Estimated by a model fitted to DFT

{"compound": "tetragonal SnO2(101)/SnSe(100) (Pnma) interface", "method": "ML-estimated r²SCAN+rVV10", "separation work [J m⁻²]": 0.61}
{"compound": "orthorhombic NiSi(111)/hexagonal Zr(10-10) interface", "method": "ML-estimated r²SCAN+rVV10", "separation work [J m⁻²]": 4.23}
{"compound": "Rh(001) on a N-terminated Ta2N(0001) (ε-Fe2N type) substrate", "method": "ML-estimated r²SCAN+rVV10", "remark": "this method has passed no lab check, and failed one on pairs that react", "ideal work of separation (W_sep) [J m⁻²]": 3.39}
{"compound": "P-3m1 PtSe2(0001) on R-3 CaSnO3(0001)", "method": "ML-estimated r²SCAN+rVV10", "remark": "this method failed a lab check: work of separation", "separation work [J m⁻²]": 0.43}
{"compound": "WC-type MoP(10-10)/hexagonal LaZn5(11-21) interface", "method": "ML-estimated r²SCAN+rVV10", "separation work [J m⁻²]": 2.34}
{"compound": "orthorhombic Nb5B6(010)/cubic Ir(110) interface", "method": "ML-estimated r²SCAN+rVV10", "separation work [J m⁻²]": 5.6}
{"compound": "hexagonal Ru(0001)/rhombohedral KTbS2(10-11) interface", "method": "ML-estimated r²SCAN+rVV10", "remark": "this method failed a lab check: work of separation", "separation work [J m⁻²]": 1.42}
{"compound": "Cmcm Ta3N5(001) on Cmce P(010)", "method": "ML-estimated r²SCAN+rVV10", "separation work [J m⁻²]": 0.51}
{"compound": "P4/nmm HfSiS(001) on C2/m NbAs2(10-1)", "method": "ML-estimated r²SCAN+rVV10", "separation work [J m⁻²]": 0.62}
{"compound": "P4/nmm Ta2Se(001) on Fm-3m SrTe(100)", "method": "ML-estimated r²SCAN+rVV10", "remark": "this method failed a lab check: work of separation", "separation work [J m⁻²]": 0.37}
{"compound": "orthorhombic TiGe2(001)/cubic GaSb(110) interface", "method": "ML-estimated r²SCAN+rVV10", "remark": "this method failed a lab check: work of separation", "separation work [J m⁻²]": 1.11}
{"compound": "antiperovskite Ti3AlC(100)/half-Heusler VFeSb(110) interface", "method": "ML-estimated r²SCAN+rVV10", "remark": "this method failed a lab check: work of separation", "separation work [J m⁻²]": 3.26}
{"compound": "Im-3m Nb(100) on F-43m InAs(100)", "method": "ML-estimated r²SCAN+rVV10", "remark": "this method failed a lab check: work of separation", "separation work [J m⁻²]": 3.07}
{"compound": "Pm-3m NdHg(100) on Fm-3m RbF(100)", "method": "ML-estimated r²SCAN+rVV10", "remark": "this method failed a lab check: work of separation", "separation work [J m⁻²]": 0.83}
{"compound": "hexagonal WN(10-10)/cubic InSb(100) interface", "method": "ML-estimated r²SCAN+rVV10", "remark": "this method failed a lab check: work of separation", "separation work [J m⁻²]": 0.61}
{"compound": "Sr(001) on an Al-terminated Ti3AlC2(0001) (312 MAX type) substrate", "method": "ML-estimated r²SCAN+rVV10", "remark": "this method has passed no lab check, and failed one on pairs that react", "ideal work of separation (W_sep) [J m⁻²]": 1.38}
{"compound": "Ce(111) on a ThO2(110) (fluorite type) substrate", "method": "ML-estimated r²SCAN+rVV10", "remark": "this method failed a lab check: a work of adhesion's change between two substrates", "ideal work of separation (W_sep) [J m⁻²]": 1.78}
{"compound": "rhombohedral NaInSe2(01-12)/spinel Mg2GeO4(110) interface", "method": "ML-estimated r²SCAN+rVV10", "separation work [J m⁻²]": 0.79}
{"compound": "Cmc21 SrBi2Ta2O9(100) on I-4 ZnIn2Se4(100)", "method": "ML-estimated r²SCAN+rVV10", "separation work [J m⁻²]": 0.67}
{"compound": "hexagonal NbN(10-10)/stannite Cu2CdSnTe4(001) interface", "method": "ML-estimated r²SCAN+rVV10", "remark": "this method failed a lab check: work of separation", "separation work [J m⁻²]": 0.63}
{"compound": "Pcca BiGaO3(001) on R-3 MgTiO3(01-12)", "method": "ML-estimated r²SCAN+rVV10", "separation work [J m⁻²]": 1.62}
{"compound": "monoclinic Ir4Si5(001)/trigonal CaZn2P2(0001) interface", "method": "ML-estimated r²SCAN+rVV10", "remark": "this method failed a lab check: work of separation", "separation work [J m⁻²]": 1.67}
{"compound": "R3m NiS(11-20) on P-6m2 NbN(10-11)", "method": "ML-estimated r²SCAN+rVV10", "separation work [J m⁻²]": 2.8}
{"compound": "Ce(001) on a Ti-terminated TiB2(0001) (aluminium diboride type) substrate", "method": "ML-estimated r²SCAN+rVV10", "remark": "this method has passed no lab check, and failed one on pairs that react", "ideal work of separation (W_sep) [J m⁻²]": 3.04}
{"compound": "cubic Ir(111)/A15 Nb3Au(100) interface", "method": "ML-estimated r²SCAN+rVV10", "separation work [J m⁻²]": 5.18}
{"compound": "La(001) on a Ta2C(01−11) (anti-CdI2 type) substrate", "method": "ML-estimated r²SCAN+rVV10", "remark": "this method has passed no lab check, and failed one on pairs that react", "ideal work of separation (W_sep) [J m⁻²]": 2.55}
{"compound": "wurtz-stannite AgCd2GaS4(100)/cubic NaF(100) interface", "method": "ML-estimated r²SCAN+rVV10", "separation work [J m⁻²]": 0.29}
{"compound": "tetragonal Ti2N(111)/trigonal Sc2C(0001) interface", "method": "ML-estimated r²SCAN+rVV10", "separation work [J m⁻²]": 2.97}
{"compound": "cubic AgCl(110)/hexagonal BeO(0001)A interface", "method": "ML-estimated r²SCAN+rVV10", "separation work [J m⁻²]": 0.78}
{"compound": "Pbcm PbO(100) on R-3m Cs2O(0001)", "method": "ML-estimated r²SCAN+rVV10", "separation work [J m⁻²]": 0.3}
{"compound": "C49 ZrSi2(010)/cubic ScB12(100) interface", "method": "ML-estimated r²SCAN+rVV10", "separation work [J m⁻²]": 4.11}
{"compound": "hexagonal Cd(10-11)/monoclinic Co2Al9(001) interface", "method": "ML-estimated r²SCAN+rVV10", "separation work [J m⁻²]": 1.91}